Estimates for ideal, clean interfaces

ML-estimated r²SCAN+rVV10 gives vanadium(110) in contact with orthorhombic perovskite-structured lanthanum scandate (100) (remark: this method failed a lab check: a work of adhesion's change between two substrates) a work of separation (WoS) of 2.49 J m⁻². ML-estimated r²SCAN+rVV10 predicts that cubic ZrMo2(110) on a tetragonal PdHg(101) substrate has a work of interfacial separation of 3.35 J m⁻². ML-estimated r²SCAN+rVV10 gives tetragonal bismuth oxytelluride (112) on a cubic germanium(100) substrate a work of interfacial separation of 0.93 J m⁻². ML-estimated r²SCAN+rVV10 gives Fm-3m Ag(110) on P63/mmc Cd(10-10) a work of interfacial separation of 1.92 J m⁻².